Estimates, from a fitted model

P4/nmm EuOSi has a room-temperature ML-estimated lattice constant c of 9.53 Å.
Here we consider Ga2Pr3 [I4/mcm], which has an ML-estimated lattice parameter c of 10.75 Angstrom.
BaAg2P2 [I4/mmm] features an ML-estimated lattice constant c of 11.16 ångströms.